Estimates from a network trained on simulations for known or invented materials.

We ran ML-r²SCAN+rVV10 on BL ZrTeS (remark: this method failed a lab check) and found that its work of adhesion is 0.28 J/m^2.

When amorphous P91Al9 oxide is calculated with ML-r²SCAN+rVV10 (remark: a learned potential made the glass), the formation energy per atom is -2.3 eV per atom.

We ran ML-r²SCAN+rVV10 on CaGaSiAs3 [Cc, No. 9] and found that its shear modulus of elasticity is 25 GPa.

When amorphous Ge30Ga24Se46 is calculated with ML-r²SCAN with HSE06's shift (remark: a learned potential made the glass; this method failed a lab check), the predicted Eg (Tauc) is 0.9 eV.

When the (001) facet of Rh3Te2 [Cmcm, No. 63] is calculated with ML-DFT (r2SCAN), the work function is 4.5 eV.

When Be3Zn2Si4Hg2P10 [I-4] is calculated with ML-r²SCANh, the ε_inf is 9.

We ran ML-r²SCAN+U+rVV10 on the (010) facet of Zr8CO3 [C2/m, No. 12] and found that its E_surf is 2.1 J/m^2.

We ran ML-r²SCAN+rVV10 with HSE06 band edges on Li on Be's site in Zn3BeTe4 [P-43m] (remark: further charges may be stable) and found that its charge-state transition level (0/-1) referenced to the VBM is 0.1 eV.

We ran ML-r²SCAN with HSE06 band edges on Ti on Al's site in MgAl2SiN4 [I-42m] (in the growth that favours it most) (remark: further charges may be stable) and found that its formation energy (EF = Eg/2) is 0.6 eV.

We ran ML-r²SCAN+rVV10 on amorphous Si49B45Ni6 oxide (remark: a learned potential made the glass) and found that its density (d) is 2.1 g/cm3.

When a-Si36Se34Ge30 is calculated with ML-r²SCAN+rVV10 (remark: a learned potential made the glass), the formation energy per atom is -0.1 eV per atom.

When the (110) facet of Lu2AuN2 [I4/mmm, No. 139] is calculated with ML-DFT (r2SCAN), the E_surf is 1.1 J/m^2.